We used a machine-learned model to estimate what the named method would give for every value below; these are not calculations or measurements. Some random noise has been added.

Q: What is the ML-HSE pairing energy (energy released on pairing) for neutral defects for a pair made of an interstitial F atom and a La atom occupying an In lattice site in cubic indium(III) oxide? A: 0.8 eV.
For the energy of segregation (dopant at the optimal interface site minus dopant in the semiconductor) for As on a host lattice site at the plane of contact between YS (relaxed from COD 1539528) and Si (111) (remark: an idealized interface), the ML-r²SCAN value is about -1.1 eV.
With ML-r²SCAN+rVV10, the interfacial work of separation (both surfaces relaxed, impurity retained by the one that binds it more strongly) for a film of Co (0001) on TiN (110) (rock salt structure) with a sheet density of 1.3e15 N atoms per cm² at the interface (remark: this method has passed no lab check, and failed one on pairs that react) is about 2.36 J m-2.
Within ML-HSE, the binding energy of the complex (> 0 is attractive) for neutral pair from neutral constituents for As on N's site next to Au on B's site in BN (F-43m) comes to 1.2 eV.
